# Values estimated by a neural network

compound  space group  method  ε(0)
SrH2P2O7  C2/c, monoclinic  ML-r²SCAN  6.12
Li2ThWN4  Pc  ML-r²SCAN  14.8
FeO(NO3)  Pna2_1, orthorhombic  ML-r²SCAN+U and HSE06  5.56
BaLa4Si3O13  P-3, trigonal  ML-r²SCAN  18.7